Task: estimate the ML-r²SCAN result for AgBa5Pt2 (P3m1).
Answer: plasma frequency ωp 1.93 eV

Task: estimate the ML-r²SCAN+rVV10 result for Bi4In4Sr3 (F-43m).
Answer: plasma frequency ωp 1.48 eV